According to ML-r2SCAN+rVV10, the (20-21) surface of In6Fe3Co7Te15Pt6 (P63/mmc) has a surface energy of 0.87 J/m2.

According to ML-r2SCAN+rVV10, Hg2Cd2ZnSe5 (P-1) has a predicted band gap of 0.39 eV.

According to ML-r2SCAN with HSE06's shift, melt-quenched amorphous Si-Ti-O (cation ratio Si:Ti = 64:36) (remark: a learned potential made the glass; this method failed a lab check) has a predicted Tauc gap of 4.73 eV.

At the ML-r2SCAN meta-GGA level, Mn1 O2 (Pnnm, no. 58) shows a static dielectric constant of 23.9.

According to ML-HSE06 hybrid DFT, B1 Na1 O8 Si3 (P1, no. 1) has an electronic permittivity of 2.36.

According to ML-r2SCAN meta-GGA, In2 La3 Pd4 (C2/m, no. 12) has a predicted band gap of 0.00 eV.

At the ML-r2SCAN+rVV10 with HSE06 band edges level, PtS2 monolayer on an Ir(100) electrode (remark: this method failed a lab check) shows an electron barrier of 1.27 eV.

At the ML-r2SCAN and HSE06 level, Ba2 Cu1 O8 P2 (C2/m, no. 12) shows a static dielectric constant of 6.7.

At the ML-r2SCAN+rVV10 level, Ag1 Se4 Tl1 Zn2 (I-42m, no. 121) (remark: without LO-TO splitting) shows a highest zone-center phonon of 207 cm-1.

According to ML-HSE06 hybrid DFT, O5 W2 (C2/c, no. 15) has a predicted band gap of 0.21 eV.

According to ML-r2SCAN meta-GGA, the (111) facet of Bi3 Mn1 S6 (P2_1/m, no. 11) has an ionization potential of 5.31 eV.

At the ML-r2SCAN with HSE06's shift level, a-Si0.36Ti0.35Mg0.29O1.71 (remark: a learned potential made the glass; this method failed a lab check) shows a predicted Tauc gap of 4.46 eV.